Neither calculated nor measured, every value below is a machine-learned model's estimate of what the named method would find. Some random noise has been added.

The entry for the (Pdᵢ + Niᵢ) complex in diamond-cubic germanium (Fd3̄m) records the surrogate DFT-HSE06 binding energy (positive if they attract) (between neutral defects) as 0.8 eV.
Next is the Sn-on-Ge substitution at the junction of BaSi and Ge (111) (remark: an idealized interface), where surrogate DFT-r2SCAN puts the interfacial segregation energy (energy at the preferred interface site, taking the semiconductor interior as zero) at -0.6 eV.
With exchange and correlation described by surrogate DFT-HSE06, the complex binding energy (sum of the two neutral formation energies minus that of the neutral pair) for the nearest-neighbour configuration of a single P atom replacing Mo and an added Na atom on top of the layer in single-layer MoTe<sub>2</sub> is 1.4 eV.
We consider the (Be(Zr)–Nb(i)) defect complex in zircon-type ZrSiO4, for which the surrogate DFT-HSE06 association energy for neutral defects (energy released on pairing) is about 10.5 eV.
The surrogate DFT-HSE06 functional places the binding energy E_b (neutral pair from neutral constituents, isolated defects minus complex) for a complex of interstitial fluorine and interstitial hydrogen (F_i–H_i) in InGaZnO4 (P2/m, an ordered alloy) at 3.4 eV.
Within surrogate r2SCAN+rVV10, the interfacial work of separation for Ag (001) on MgF<sub>2</sub> (100) with 3.6 atoms/nm² of O where the two meet (remark: this method failed a lab check: a work of adhesion's change between two substrates) comes to 0.52 J/m2.
